Surrogate-model predictions

When the 0 state of Se interstitial in CaF2 (fluorite-type) is calculated with ML-predicted r2SCAN, the migration enthalpy is 0.65 eV. We ran estimated HSE06 on the +3 state of the interstitial In atom in HfO2 (polar orthorhombic) and found that its long-range migration barrier is 2.19 eV. We ran ML-HSE06 on the +2 state of the Ca interstitial in 3C-SiC and found that its long-range migration barrier is 2.26 eV. When Cu hopping via vacancies in Sc2O3 (Ia-3) (bixbyite, on Sc's site, paired with a vacancy of Sc, charge -5) is calculated with ML-r2SCAN, the long-range migration barrier is 2.12 eV. We ran ML-predicted r2SCAN on W_int carrying total charge +4 in ZrO2 (P21/c) (monoclinic) and found that its migration barrier is 2.47 eV. We ran ML-HSE06 on the B interstitial in charge state -1 in Y3Al5O12 (garnet) and found that its kinetic barrier to long-range diffusion is 1.32 eV. We ran ML-estimated HSE06 on the +1 state of interstitial Nb atoms in zinc-blende GaP and found that its migration barrier is 1.48 eV. When chlorine migration by the vacancy mechanism in AlN (P63mc) (wurtzite, on N's site, paired with a vacancy of N, charge +3) is calculated with surrogate r2SCAN, the migration energy is 4.57 eV. When interstitial Cr atoms, q = +1 in Si (Fd-3m) (diamond-cubic) is calculated with ML-predicted r2SCAN, the migration energy is 0.73 eV.